Predictions of a model fitted to DFT for materials that may not exist (not first-principles results)

| compound | functional | interface energy per unit area [J m⁻²] |
|---|---|---|
| Au/CdZnTe2 (001) interface | ML-r2SCAN | 0.6 |
| NiSi2/H-terminated diamond (111) interface | ML-r2SCAN | 0.2 |
| BePd/Cd2SeTe (110) interface | ML-r2SCAN | 0.8 |
| VP4/6H-SiC (0001) interface | ML-r2SCAN | 1.7 |